- La3ZrP (Pm-3m): ML-r²SCAN, quasi-harmonic to first order mean linear thermal expansion at 300 K by r2SCAN 8.9 10⁻⁶/K
- KGeF3 (No. 11): ML-r²SCAN, quasi-harmonic to first order mean linear thermal expansion at 300 K by r2SCAN 31.8 10⁻⁶/K
- InTi3N3 (indium titanium nitride) (No. 59): ML-DFT-r2SCAN mean linear thermal expansion at 300 K 8.6 ppm/K
- MnRhZnSn intermetallic (No. 115): ML-r²SCAN, quasi-harmonic to first order mean linear thermal expansion at 300 K by r2SCAN 15.7 10⁻⁶/K
- Ba5La2Zn2Ga2 intermetallic (No. 69): ML-r²SCAN, quasi-harmonic to first order mean linear thermal expansion at 300 K by r2SCAN 18.1 10⁻⁶/K
- PdZnIn intermetallic (No. 139): ML-r²SCAN, quasi-harmonic to first order mean linear thermal expansion at 300 K by r2SCAN 17.0 10⁻⁶/K
- AcMnIn2Pt4 intermetallic (No. 8): ML-r²SCAN, quasi-harmonic to first order mean linear thermal expansion at 300 K by r2SCAN 11.7 10⁻⁶/K
- KTa3O8 (P21/c): ML-r²SCAN, quasi-harmonic to first order mean linear thermal expansion at 300 K by r2SCAN 7.7 10⁻⁶/K
- Ca3Al10TiO20 (C2/m): ML-r²SCAN, quasi-harmonic to first order mean linear thermal expansion at 300 K by r2SCAN 5.2 10⁻⁶/K
- ScGe6Hf6 (No. 71): ML-DFT-r2SCAN mean linear thermal expansion at 300 K 9.1 ppm/K
- ScHfN2 (scandium hafnium nitride) (No. 123): ML-r²SCAN, quasi-harmonic to first order mean linear thermal expansion at 300 K by r2SCAN 6.4 10⁻⁶/K
- BeO (beryllium oxide) (No. 136): ML-r²SCAN, quasi-harmonic to first order mean linear thermal expansion at 300 K by r2SCAN 4.7 10⁻⁶/K
- VNbCuGe (vanadium niobium copper germanide) (No. 216): ML-r²SCAN, quasi-harmonic to first order mean linear thermal expansion at 300 K by r2SCAN 10.8 10⁻⁶/K
- Pd14InAl (P4/mmm): ML-r²SCAN, quasi-harmonic to first order mean linear thermal expansion at 300 K by r2SCAN 12.1 10⁻⁶/K
- HfZrIn2B (hafnium zirconium indium boride) (No. 141): ML-r²SCAN, quasi-harmonic to first order mean linear thermal expansion at 300 K by r2SCAN 9.2 10⁻⁶/K
- wurtz-stannite Cu2FeSiS4: ML-DFT-r2SCAN mean linear thermal expansion at 300 K 8.7 ppm/K
- LaDyO3 (Pnma): ML-DFT-r2SCAN mean linear thermal expansion at 300 K 7.9 ppm/K
- Sr7Y6SeF30 (No. 148): ML-r²SCAN, quasi-harmonic to first order mean linear thermal expansion at 300 K by r2SCAN 17.9 10⁻⁶/K
- Zr2NbO2N3 (No. 36): ML-DFT-r2SCAN mean linear thermal expansion at 300 K 4.8 ppm/K
- Sr3Ni5SnGe5 (strontium nickel tin germanide) (No. 2): ML-r²SCAN, quasi-harmonic to first order mean linear thermal expansion at 300 K by r2SCAN 14.4 10⁻⁶/K
- MgCoAgPt4Rh (No. 164): ML-r²SCAN, quasi-harmonic to first order mean linear thermal expansion at 300 K by r2SCAN 11.3 10⁻⁶/K
- Nb2Co7Ge3Au (No. 189): ML-r²SCAN, quasi-harmonic to first order mean linear thermal expansion at 300 K by r2SCAN 11.0 10⁻⁶/K
- Ca5Zn2Sb (I4/mcm): ML-r²SCAN, quasi-harmonic to first order mean linear thermal expansion at 300 K by r2SCAN 19.1 10⁻⁶/K
- Si4Sn2S9O3 (No. 58): ML-r²SCAN, quasi-harmonic to first order mean linear thermal expansion at 300 K by r2SCAN 12.3 10⁻⁶/K